compound & space group & functional & distance to the next conduction band of its spin [eV] \\
\hline
MnV$_2$O$_6$ & I$\bar{4}$ & ML-r²SCAN & 0.07 \\